Machine-learning estimates, not calculations

Calculations on Ta₂Se(001) on PtCoO₂(011̄2) with surrogate r2SCAN+rVV10 yield a W_sep of 0.7 J m-2.